ZrSiI$_{6}$ in P31m, No. 157
functional: ML-r²SCAN+rVV10
hole effective mass: 1.96 mₑ

H$_{3}$Sn$_{2}$Ru$_{3}$P$_{6}$ in I$\bar{4}$3m, No. 217, T/K = 300
functional: ML-r2SCAN meta-GGA
lattice thermal conductivity κ$_{l}$ in the absence of isotopic disorder: 9.5 W/m·K

Sc3Zr in P42/n, (310) surface
functional: ML-r2SCAN meta-GGA
E$_{vac}$ − E$_{F}$: 3.35 eV

P4/mmm CoPt(001) on I-42d MgGeAs2(001)
functional: ML-r²SCAN+rVV10 with HSE06 band edges
remark: this method failed a lab check
n-type Schottky barrier: 1.02 eV

Al$_{3}$Cu$_{6}$GeSe$_{4}$S$_{6}$ in Fmm2, No. 42, (113) face
functional: ML-r2SCAN meta-GGA
surface energy: 0.52 J/m^2

Sc$_{4}$NiTe$_{3}$ in P2/m, No. 10, (100) face
functional: ML-r²SCAN+rVV10
E$_{vac}$ − E$_{F}$: 4.00 eV

ruthenium aluminide (110)/Zr-terminated orthorhombic perovskite-type calcium zirconate (010) interface
functional: ML-r²SCAN+rVV10 with HSE06 band edges
n-type Schottky barrier: 2.28 eV

Sr$_{2}$La$_{2}$(B$_{2}$O$_{5}$)(BO$_{3}$)$_{2}$ in P$\bar{1}$, No. 2, (01$\bar{1}$) face, from the bulk band edges
functional: ML-HSE06 hybrid DFT
ionization energy: 6.70 eV

barium titanate/Ba$_{0.5}$Pb$_{0.5}$TiO$_{3}$ heterostructure, coherently strained to (001)-oriented Sr$_{0.5}$Pb$_{0.5}$TiO$_{3}$
functional: an ML model of a dielectric-dependent hybrid + spin-orbit coupling
remark: this method failed a lab check
conduction band offset ΔE$_{c}$ (positive if lower in BaTiO$_{3}$): -0.02 eV

FrCs$_{3}$RbNaH$_{6}$ in C2/m, No. 12
functional: ML-r²SCAN+rVV10
hole effective mass: 1.00 mₑ

TiNb$_{4}$V in P$\bar{1}$, No. 2
functional: ML-rev-vdW-DF2
estimated energy band gap: 0.00 eV

Ni$_{3}$Mo$_{2}$O$_{8}$(SeO$_{3}$) in C2/m, No. 12
functional: ML-r²SCAN+U, with HSE06's ε∞
static relative permittivity: 8.4

Fr2PtI2Cl4 in I4/mmm
functional: ML-r²SCAN+rVV10
hole effective mass: 1.59 mₑ

Gd$_{2}$PdO$_{4}$ in Cmce, No. 64
functional: ML-r²SCANh
formation energy per atom: -2.83 eV/atom

AlInTa2O8 in P42, at 300 K
functional: ML-r2SCAN meta-GGA
lattice thermal conductivity κ$_{l}$ in the absence of isotopic disorder: 6.3 W/m·K

Ga$_{4}$AsN$_{3}$ in P$\bar{4}$3m, No. 215, Ga interstitial migration, ion charge: 3, path: the easiest
functional: ML-r²SCAN on a learned potential's paths
migration barrier: 0.92 eV